ML estimates for materials that may not exist (not simulated directly).

ML-r²SCAN gives a Pb₃Mg gate electrode on a-SiO₂ (remark: a learned potential made the glass; this method failed a lab check) an eWF of 3.74 eV.
ML-r²SCAN gives a Sb₃Bi gate electrode on a-SiO₂ (remark: a learned potential made the glass; this method failed a lab check) an eWF of 4.10 eV.